Estimated by a model fitted to DFT

ferroelectric orthorhombic HfO2, H atom at an interstitial site beside a Fe atom at an interstitial site by surrogate HSE06 (remark: shallow levels aren't counted) -> +3/+2 ionization level above the VBM 2.55 eV